Neural-network predictions (not first-principles results):

formula	symmetry	system	functional	remark	result
Fe6Be2N	P4/nnc	-	ML-r²SCAN, quasi-harmonic to first order	-	direction-averaged linear expansion coefficient α_L(300 K) computed with the r2SCAN functional 9.8 ×10⁻⁶ K⁻¹
K2Pb(CO3)2	R-3m	-	ML-r²SCAN	-	electron band mass 0.80 m0
SrGeTeO6	P-6c2	(10-13) surface plane	ML-r²SCAN	-	specific surface energy 1.08 J/m²
amorphous Nb84B16 oxide	-	-	ML-r²SCAN+rVV10	a learned potential made the glass	formation energy per atom (E_form) -2.78 eV per atom
P63/mmc MoSe2(0001) on Pm-3m Rb3AuO(110)	-	-	ML-r²SCAN+rVV10 with HSE06 band edges	-	band offset VBM(film) − VBM(substrate) -0.64 eV
NbO2F	P1	-	ML-r²SCANh	-	ΔE_f -3.05 eV per atom
RhCu2Zn	P4/mmm	(111) surface	an ML model of the study of adsorption in HSE06 (starting from r²SCAN's structures)	-	E_ads(H) from HSE06 -0.67 eV
Ca3SeS2	P-3m1	C on the S site (C(S)), growth conditions giving the lowest defect formation energy	ML-r²SCAN with HSE06 band edges	further charges may be stable	energy of defect formation with the Fermi level at the gap centre 2.93 eV
Ca3Pd2P4	C2/m	-	ML-r²SCAN	-	ΔE_f -1.07 eV per atom
LaCuC2	Amm2	-	ML-r²SCAN	-	unscreened plasma frequency ω_p from the r²SCAN functional 2.95 eV
Rh(100) contact to 1L HfS2	-	-	ML-r²SCAN+rVV10 with HSE06 band edges	this method failed a lab check	electron barrier height 0.60 eV
Sb(0001)/WO3(−101)	-	-	ML-r²SCAN+rVV10	this method failed a lab check	interface separation energy 0.35 J/m²
interface of SiGe (Ge fraction 0.21875) with SiGe (Ge fraction 0.84375), (001) orientation, at the in-plane lattice constant of Al0.9375Ga0.0625As	-	-	ML-HSE06 + spin-orbit coupling	this method failed a lab check	band offset VBM(first layer) − VBM(second layer) -0.36 eV
NiRh2Sc3	P4/mmm	(100) surface	ML-r²SCAN	-	work function φ 3.61 eV
ScNiGa2/AlSb(001) metal-semiconductor junction	-	-	ML-r²SCAN	-	interface energy E_int 0.68 J/m²
ordered Cd0.5Zn0.5S	Pmc2_1	-	ML-r²SCAN+rVV10	-	effective mass of holes 1.00 m0
Ba3SrV4As8	Cmmm	-	ML-r²SCAN+rVV10	-	rigidity modulus 27.3 GPa
interface of InP with AlGaP (Al fraction 0.375), (001) orientation, at the in-plane lattice constant of GaP	-	-	ML-HSE06 + spin-orbit coupling	this method failed a lab check	band offset VBM(first layer) − VBM(second layer) 0.59 eV
BaSc2Pd4Au5	C2/m	-	ML-HSE	-	estimated bandgap energy 0.00 eV
BaMg2PdRu	P4/mmm	-	ML-r²SCAN	-	bulk modulus K 60 GPa
Na2Mg6(BO3)7	P-62c	-	ML-HSE	-	ΔE_f -2.36 eV per atom
LuAl2CuTe4	R-3m	Al vacancy	ML-HSE	further charges may be stable	(-1/0) charge transition level above the VBM 0.11 eV
Ag3Sn(100)/Ga2Te5(101) interface	-	-	ML-r²SCAN+rVV10	this method failed a lab check	work of separation per unit area 0.75 J/m²
BaSr2F8	Cm	-	ML-r²SCAN+rVV10	-	bulk modulus K 65 GPa
P-3m1 CaMg2Bi2(0001) on I4/m CsAgO(110)	-	-	ML-r²SCAN+rVV10	this method failed a lab check	work of separation per unit area 0.79 J/m²
Lu2FeNi6	C2/m	(001) surface plane	ML-r²SCAN	-	work function φ 3.97 eV
Ta2Ti3Al2C3	P6_3/mmc	-	ML-GGA-PBEsol	-	estimated bandgap energy 0.00 eV
Mg2AgIn	P4/mmm	-	ML-r²SCAN	-	bulk resistivity at room temperature 7.0 μΩ cm
ScMgNb	P4/nmm	(110) surface plane	ML-r²SCAN	-	work function φ 3.86 eV
SiW2N4	Pnnm	-	ML-r²SCAN	-	ΔE_f -0.71 eV per atom
Li3MgNiO2F3	I4mm	-	ML-HSE	-	electronic contribution to the dielectric constant 2.76
CuFe2Nb3O12	P-1	-	ML-r²SCAN+U+rVV10	-	estimated bandgap energy 0.70 eV